Estimates from a network trained on simulations.

ML-r2SCAN predicts that V3Zn2Pt3 (space group Immm) has an absorption of a small sphere in water (700 to 1350 nm) of 3.8 μm²/μm³.